Rough figures, taken from calculations and perturbed at random.

Within approximate HSE06, the highest transition-state energy among solute hops for V_Te-mediated As_Te diffusion in zinc-blende cadmium(II) telluride (F-43m, singly positive) comes to 2.19 eV.
In this work, the (-1/-3) CTL above the VBM for F on O's site next to a vacancy of Zr in HfZrO4 (Pc, an ordered alloy) (remark: F_O–v_Zr can rearrange into a lower defect) at the approximate PBE0 level is 2.1 eV.
Here the association energy for neutral defects (isolated defects minus complex) for the complex formed by a substitutional Si impurity at the Ga site and an In monovacancy (Si_Ga–V_In) in monoclinic indium gallium zinc oxide (P2/m, alloy in an ordered configuration) (remark: Si_Ga–v_In(0) can rearrange into a lower defect; Si_Ga–v_In can rearrange into a lower defect; the host may rearrange around v_In(0)) is given by approximate HSE06 as 1.7 eV.
The association energy for Sn_Hf (q = -2) + W_Hf (q = 0) -> (Sn_Hf–W_Hf) (q = -2) (isolated defects minus complex) obtained with approximate PBE0 for the complex formed by a substitutional Sn impurity at the Hf site and a substitutional W impurity at the Hf site (Sn_Hf–W_Hf) in monoclinic hafnium(IV) oxide is about 0.47 eV.
For S on O's site next to Zr on Ga's site in beta-Ga2O3 (C2/m), we find the approximate HSE06 metastable (+3/+2) CTL above the VBM to be about 1.94 eV.
Note that the approximate HSE06 association energy for neutral defects (isolated defects minus complex) for the complex formed by a substitutional Li impurity at the Ga site and a substitutional N impurity at the O site (Li_Ga–N_O) in monoclinic gallium sesquioxide is about 2.0 eV.
Density functional theory with approximate r2SCAN+rVV10 with HSE06 band edges puts the band offset VBM(GaSe) − VBM(CF) for a vertical carbon monofluoride/gallium selenide heterostructure of monolayers (remark: this method failed a lab check: barrier for holes) at 2.67 eV.
The approximate r²SCAN prediction for the migration energy along [0 0 1] of V_Zr-mediated Al_Zr diffusion in monoclinic zirconium(IV) oxide (P2_1/c, net charge -5) (remark: The guest and the vacancy have formal charges of one sign, so they may repel, and be kept together only by the definition) is 2.14 eV.
